{"formula": "amorphous 72.3SiO₂-23ZrO₂-4.7B₂O₃ (mol%)", "xc": "ML-r²SCAN", "remark": "a learned potential made the glass", "static relative permittivity ε_r": 5.80}
{"formula": "amorphous 68HfO₂-21ZrO₂-11BaO (mol%)", "xc": "ML-r²SCAN", "remark": "a learned potential made the glass", "static relative permittivity ε_r": 18.8}
{"formula": "amorphous Zr₆₅Sb₁₀S₁₀Si₁₅", "xc": "ML-r²SCAN", "remark": "a learned potential made the glass", "static relative permittivity ε_r": 18.5}
{"formula": "amorphous 87.6SnO₂-7.9B₂O₃-4.5In₂O₃ (mol%)", "xc": "ML-r²SCAN", "remark": "a learned potential made the glass", "static relative permittivity ε_r": 13.8}
{"formula": "amorphous 37.9Nb₂O₅-62.1ZrO₂ (mol%)", "xc": "ML-r²SCAN", "remark": "a learned potential made the glass", "static relative permittivity ε_r": 23.4}
{"formula": "amorphous Sb₂₈Zr₁₄Ga₆Se₅₂", "xc": "ML-r²SCAN", "remark": "a learned potential made the glass", "static relative permittivity ε_r": 25.2}
{"formula": "amorphous Ca₁₈Sb₃₂Te₅₀", "xc": "ML-r²SCAN", "remark": "a learned potential made the glass", "static relative permittivity ε_r": 32.0}
{"formula": "Hf–Sr–Si–Ta–O–N glass (14.5 at.% Hf, 12.3 at.% Sr, 6.3 at.% Si, 4.1 at.% Ta, 59.6 at.% O and 3.1 at.% N)", "xc": "ML-r²SCAN", "remark": "a learned potential made the glass", "static relative permittivity ε_r": 13.6}
{"formula": "amorphous Al53Si39B8 oxynitride with 8% N", "xc": "ML-r²SCAN", "remark": "a learned potential made the glass", "static relative permittivity ε_r": 6.34}
{"formula": "amorphous 40SnO₂-32HfO₂-28ZnO (mol%)", "xc": "ML-r²SCAN", "remark": "a learned potential made the glass", "static relative permittivity ε_r": 16.1}
{"formula": "amorphous Ga34Te37Mg29", "xc": "ML-r²SCAN", "remark": "a learned potential made the glass", "static relative permittivity ε_r": 15.4}
{"formula": "amorphous 41.7Al₂O₃-42.5SnO₂-15.7In₂O₃ (mol%)", "xc": "ML-r²SCAN", "remark": "a learned potential made the glass", "static relative permittivity ε_r": 11.9}
{"formula": "amorphous 54.7SnO₂-22.7Ga₂O₃-10.7In₂O₃-12ZnO (mol%)", "xc": "ML-r²SCAN", "remark": "a learned potential made the glass", "static relative permittivity ε_r": 14.0}
{"formula": "amorphous 73.9Al₂O₃-19.1SiO₂-7TiO₂ (mol%)", "xc": "ML-r²SCAN", "remark": "a learned potential made the glass", "static relative permittivity ε_r": 8.4}
{"formula": "amorphous Mo42Ta28Nb26Bi4 oxide", "xc": "ML-r²SCAN", "remark": "a learned potential made the glass", "static relative permittivity ε_r": 17.8}
{"formula": "amorphous As13Sb4S83", "xc": "ML-r²SCAN", "remark": "a learned potential made the glass", "static relative permittivity ε_r": 6.66}